This document contains no calculations or measurements, only machine-learned estimates of what each named method would give. Some random noise has been added.

For zinc-blende AlAs containing the H interstitial and a single B atom replacing Al as nearest neighbours, surrogate HSE06 gives the neutral-state binding energy as 1.0 eV.
With surrogate HSE06, the complex binding energy (sum of the two neutral formation energies minus that of the neutral pair) for the nearest-neighbour pair of one Mn atom in an interstitial position and the As vacancy in InGaAs2 (P-4m2) is 1.96 eV.
The defect-pair binding energy (all species neutral, positive for attraction) that surrogate HSE06 assigns to interstitial Co and Zr substituting for Si in adjacent positions in the HfSiO4 lattice is 1.5 eV.
The short answer is that the surrogate HSE06 neutral-interstitial binding energy for an extra Ta atom between lattice sites trapped by the Sb4V cluster in Si is 1.32 eV.
For reference, the surrogate r2SCAN interfacial segregation energy (energy at the preferred interface site, taking the semiconductor interior as zero) for the In-on-Si substitution at the interface of Si(001) with an overlayer of Ni3Ge (remark: an idealized interface) is -1.4 eV.
The surrogate HSE06 value of the complex binding energy (sum of the two neutral formation energies minus that of the neutral pair) for Si on the Se sublattice and an interstitial Ti atom on neighbouring sites in zinc-blende ZnSe is 3.7 eV.
